Surrogate-model predictions (not first-principles results):

When In<sub>2</sub>O<sub>3</sub>-Ga<sub>2</sub>O<sub>3</sub>-ZnO-ZrO<sub>2</sub> glass (20.4 mol% Ga<sub>2</sub>O<sub>3</sub>, 17.7 mol% ZnO and 5.3 mol% ZrO<sub>2</sub>, balance In<sub>2</sub>O<sub>3</sub>) is calculated with ML-r2SCAN+rVV10 (remark: a learned potential made the glass), the Young's modulus is 109 GPa.